ML estimates for real and hypothetical materials (not first-principles results)

formula; symmetry; theory; mean interband ε2 from 800 to 2500 nm
HfTiAl8N8; I4mm; ML-r2SCAN meta-GGA; 14.9
SnAg5Sb; P4/mmm; ML-r2SCAN meta-GGA; 28.1
CoAg; P-6m2; ML-r2SCAN meta-GGA; 36.1
Mg2TbSi; P2_1/m; ML-r2SCAN meta-GGA; 25.5
CaNbPd6; P4/mmm; ML-r2SCAN meta-GGA; 24.9
CaY2Zn6; P6/mmm; ML-r2SCAN meta-GGA; 33.0
La3RhAg2; Cmmm; ML-r2SCAN meta-GGA; 28.9
Y3Ru2Zn4; C2/m; ML-r2SCAN meta-GGA; 39.5
RbPt3O4; Pm-3n; ML-r2SCAN meta-GGA; 12.0
Au2InTaO; P4/mmm; ML-r2SCAN meta-GGA; 32.6
Ba3Al12Zn6Pt2Au7; C2/c; ML-r2SCAN meta-GGA; 46.5
V2Nb5Mo; Pbam; ML-r2SCAN meta-GGA; 46.5